Learned estimates of DFT results

ML-r2SCAN+U and HSE06 run on monoclinic Ba2SrYPaCo2O10 (P2_1/c) finished: ε∞ = 4.41
ML-r2SCAN+rVV10 run on Cu3Au(111)/NaCl(001) (remark: this method failed a lab check) finished: work of separation = 0.40 J/m2
ML-hybrid DFT (HSE06) run on Cu3Rh4O12 (Im-3) finished: estimated energy gap = 0.00 eV
ML-DFT (r2SCAN) run on trigonal RbSrGaF6 (P312) finished: estimated energy gap = 6.92 eV
ML-r2SCAN with hybrid band edges run on amorphous B0.6Ga0.4O1.5/Ge stack (remark: a learned potential made the glass; this method failed a lab check) finished: electron injection barrier = 2.51 eV
ML-DFT (r2SCAN) run on triclinic K2Tl4Cd3Ge3Te8S4 (P-1) finished: static dielectric constant ε0 = 19.8
ML-DFT (r2SCAN) run on orthorhombic ZnGa2Sn (Cmcm) finished: free-carrier plasma frequency = 7.72 eV
ML-r2SCAN+rVV10 with HSE06 band edges run on ZrNCl monolayer on a Pb(100) electrode (remark: this method failed a lab check) finished: barrier height ΦBn = 0.17 eV
ML-DFT (r2SCAN) run on orthorhombic YCr3FeCo3Mo6C4 (Imm2) finished: estimated energy gap = 0.00 eV
ML-r2SCAN and r2SCAN+rVV10 run on ZnGa2Cl4 (Pnma) finished: ε∞ = 3.76
ML-r2SCAN+rVV10 run on rhombohedral Bi2MgSe4 (R-3m) finished: isotropic average of the lattice thermal conductivity tensor at 300 K without isotopic disorder (phonon Boltzmann equation, r2SCAN meta-GGA) = 1.98 W/(m·K)
ML-DFT (r2SCAN) run on S38Sb19Te43 glass (remark: a learned potential made the glass) finished: static dielectric constant = 28.9